A fitted model's guesses for known or invented materials (not calculations).

## amorphous Si-Hf-Al-O-N (cation ratio Si:Hf:Al = 40:37:23, N/(N+O) = 0.73)
ML-r2SCAN with HSE06's shift results
remark: a learned potential made the glass; this method failed a lab check
predicted Tauc gap: 3.69 eV